Machine-learning estimates for materials that may not exist.

According to ML-HSE06 + spin-orbit coupling, the junction between InxGa1−xP (x = 0.5) and InxGa1−xP (x = 0.875), coherently strained to (001)-oriented GaAs (remark: this method failed a lab check) has a valence band discontinuity ΔE_v (positive if higher in In0.5Ga0.5P) of -0.14 eV.
At the ML-r²SCAN level, PbSn4Te5 (R-3m) shows a shear modulus of 29.1 GPa.
According to ML-r2SCAN+U on a learned potential's paths, vacancy-mediated nickel self-diffusion in schafarzikite-type NiSb2O4 (ion charge: 2, path: the easiest) has a migration energy barrier of 1.29 eV.
At the ML-r²SCAN level, the (101) surface of PuGaBr6 (Pnna) shows an ionization energy of 6.18 eV.